Estimates from a network trained on simulations for materials that may not exist (not simulated directly)

CaO₆SnTe (P312), at 300 K / ML-r²SCAN / lattice thermal diffusivity: 4 mm²/s
BaZnTe2O8 (R-3), at 300 K / ML-r²SCAN / lattice thermal diffusivity: 1.0 mm²/s
Ba4TeSe3 (Cmmm), at 300 K / ML-r2SCAN+rVV10 / lattice thermal diffusivity: 5 mm²/s
LiS₇SiSm₃ (P6₃), at 300 K / ML-r²SCAN / lattice thermal diffusivity: 1.4 mm²/s
Ag₄GaO₆V (Pmn2₁), at 300 K / ML-r²SCAN / lattice thermal diffusivity: 0.33 mm²/s
AgAlSTe (C2/c), at 300 K / ML-r²SCAN / lattice thermal diffusivity: 0.6 mm²/s
KBr (Pm-3m), at 300 K / ML-r2SCAN+rVV10 / lattice thermal diffusivity: 1.1 mm²/s
Cl₅NdRb₂ (Pnma), at 300 K / ML-r2SCAN+rVV10 / lattice thermal diffusivity: 0.5 mm²/s
SiGe3Sb8O20 (P21212), at 300 K / ML-r²SCAN / lattice thermal diffusivity: 0.6 mm²/s
Ba₈CdO₁₀Zn (P3₂21), at 300 K / ML-r²SCAN / lattice thermal diffusivity: 0.6 mm²/s
NaSr3Be3(BO3)3F4 (R3m), at 300 K / ML-r²SCAN / lattice thermal diffusivity: 0.7 mm²/s
Ba3SnO4 (P3), at 300 K / ML-r²SCAN / lattice thermal diffusivity: 0.8 mm²/s
Mg₂MnO₄ (R3m), at 300 K / ML-r2SCAN+rVV10 / lattice thermal diffusivity: 8 mm²/s
LaSTeZn (P2₁/c), at 300 K / ML-r²SCAN / lattice thermal diffusivity: 1.2 mm²/s
FeLiO₂Rb (Cm), at 300 K / ML-r²SCAN / lattice thermal diffusivity: 1.1 mm²/s
FeLiO₈Se₂ (C2/m), at 300 K / ML-r2SCAN+U / lattice thermal diffusivity: 0.9 mm²/s
AlLiMo₂O₈ (C2/c), at 300 K / ML-r²SCAN / lattice thermal diffusivity: 0.8 mm²/s
ClCu₂O₄Pa (Pc), at 300 K / ML-r²SCAN / lattice thermal diffusivity: 1.1 mm²/s
C12H15N3O4 (P1), at 300 K / ML-r2SCAN+rVV10 / lattice thermal diffusivity: 1.0 mm²/s
Mo₄N₈TiZr (Pmmm), at 300 K / ML-r²SCAN / lattice thermal diffusivity: 7 mm²/s
B₁₂H₁₂La (C2/c), at 300 K / ML-r²SCAN / lattice thermal diffusivity: 1.1 mm²/s
Na₂Se (Fm3̄m), at 300 K / ML-r2SCAN+rVV10 / lattice thermal diffusivity: 3.5 mm²/s
EuFMgSb (P4/nmm), at 300 K / ML-r²SCAN / lattice thermal diffusivity: 2.0 mm²/s
Cu₂Mg₅Mn₂Se₁₀Sn (P3̄m1), at 300 K / ML-r²SCAN / lattice thermal diffusivity: 0.8 mm²/s
Al₂FeGaO₁₀Zr₂ (Fdd2), at 300 K / ML-r2SCAN+U / lattice thermal diffusivity: 1.9 mm²/s
GePtTi (F4̄3m), at 300 K / ML-r²SCAN / lattice thermal diffusivity: 13 mm²/s
Ga₂O₁₄S₂Se₂Zn (P1̄), at 300 K / ML-r²SCAN / lattice thermal diffusivity: 0.8 mm²/s
Ba₅Fe₃IO₁₂ (P4/mbm), at 300 K / ML-r²SCAN / lattice thermal diffusivity: 0.9 mm²/s
MgRuBiO6 (P42nm), at 300 K / ML-r²SCAN / lattice thermal diffusivity: 4 mm²/s
Cu₂MgS₂Se₂Sn (C2), at 300 K / ML-r²SCAN / lattice thermal diffusivity: 2.8 mm²/s
Ag₃S₄Sb (I4̄2m), at 300 K / ML-r²SCAN / lattice thermal diffusivity: 0.28 mm²/s
CaCuO₁₂P₄ (C2/c), at 300 K / ML-r²SCAN / lattice thermal diffusivity: 0.7 mm²/s